ML estimates for real and hypothetical materials (not simulated directly):

[ML-r²SCAN+rVV10] amorphous Si41As23Se34S2 (remark: a learned potential made the glass): volumetric mass density = 3.5 g/cm^3
[ML-RPBE] nichromite (nickel(II) chromite), (111)-oriented surface: E_ad of Cl using RPBE = -1.6 eV
[ML-DFT (r2SCAN)] tantalum diarsenide (110) in C2/m: WF = 5.0 eV
[ML-r²SCAN with HSE06 band edges] divanadium pentoxide in Cc, Mn substitutional on vanadium (remark: further charges may be stable): (+/0) level relative to the valence band maximum = 1.5 eV
[ML-r²SCAN+rVV10] SbBTe glass (atomic ratio Sb:B:Te = 14:45:41) (remark: a learned potential made the glass): E = 41 GPa
[an ML model of a dielectric-dependent hybrid+SOC] β-Al1.25In0.5Ga0.25O3/β-(Al0.375Ga0.625)2O3 heterostructure on β-Al0.5Ga1.5O3(−201) (remark: this method failed a lab check): CBO (β-Al0.75Ga1.25O3 − β-Al1.25In0.5Ga0.25O3) = 0.0 eV
[ML-DFT (r2SCAN)] Ag4HgGe2S7 in Cc: electron band mass = 0.19 m_e
[ML-DFT (r2SCAN)] C6Ge3Nb8V4 in P4/n: plasma energy ħω_p = 2.7 eV